A fitted model's guesses for materials that may not exist (not calculations)

| formula | theory | remark | interfacial work of separation [J m⁻²] |
|---|---|---|---|
| Au(111) in contact with TiSi(110) (FeB structure) | ML-r2SCAN+rVV10 | this method failed a lab check | 2.4 |
| Be(0001) in contact with ZrO2-terminated BaZrO₃(001) (cubic perovskite structure) | ML-r2SCAN+rVV10 | this method failed a lab check | 1.1 |
| Bi(0001) in contact with CoO-terminated PtCoO₂(01−11) (delafossite structure) | ML-r2SCAN+rVV10 | this method failed a lab check | 1.2 |
| Ir(001) on Ti2N(101) (anti-rutile structure) | ML-r2SCAN+rVV10 | this method failed a lab check | 4.9 |